formula & space group & case & functional & remark & result \\
\hline
Cu(110)/monolayer antimonene junction & - & - & ML-r2SCAN+rVV10 & - & unrelaxed work of separation 1.31 J/m² \\
glassy Ni–Nb–Ta–B (41 at.% Ni, 32 at.% Nb, 17 at.% Ta and 10 at.% B) & - & - & ML-r2SCAN & a learned potential made the glass; the modulus is about 15% above a fully relaxed glass's & Young's modulus 148 GPa \\
amorphous Si66Al26Ta8 oxide & - & - & ML-r2SCAN & a learned potential made the glass & estimated gap with tail states 4.14 eV \\
tetragonal RbNiPS4 & P4_2/mnm & - & ML-r2SCAN and r2SCAN+rVV10 & - & electronic permittivity 3.92 \\
AlN(10−10) with a Na(110) overlayer & - & - & ML-r2SCAN+rVV10 with HSE06 band edges & - & electron barrier 2.50 eV \\
AlP(001) contacted by MgAu & - & - & ML-r2SCAN & - & interface energy 0.85 J/m² \\
orthorhombic Sc3SrN4 & Cmmm & (010) slab & ML-r2SCAN & - & surface energy 0.81 J/m² \\
tetragonal KNbF5 & P4/mmm & - & ML-r2SCAN & - & estimated band gap 0.96 eV \\
tetragonal Ga2SiS & I-42d & Mg_Ga & ML-HSE06 & further charges may be stable & transition level above valence band (0/-1) 0.72 eV \\
Y3Cr/a-ZrO2 interface & - & - & ML-r2SCAN & a learned potential made the glass; this method failed a lab check & effective work function 3.58 eV \\
monoclinic NbSb2(10-1)/cubic OsSi(100) contact & - & - & ML-r2SCAN+rVV10 with HSE06 band edges & this method failed a lab check & electron barrier 0.71 eV \\
rhombohedral Re2O3 & R-3 & - & ML-r2SCAN & - & static permittivity 17.0 \\
SiAlZrOx glass (Si:Al:Zr = 67:31:2) & - & - & ML-r2SCAN with HSE06's shift & a learned potential made the glass; this method failed a lab check & estimated Tauc gap 6.17 eV \\
orthorhombic KAl4AgAu3 & Cmc2_1 & - & ML-r2SCAN & - & estimated band gap 0.00 eV \\
monoclinic Sr2AsCl2 & P2_1/c & - & ML-r2SCAN+rVV10 & - & bulk modulus 36.2 GPa \\
orthorhombic CsCuUSe3 & Cmcm & - & ML-r2SCAN+rVV10 & - & energy of formation -1.35 eV per atom \\